(101) Zr5Si4 surface (space group Pnma) | ML-DFT-r2SCAN | E_vac − EF 3.83 eV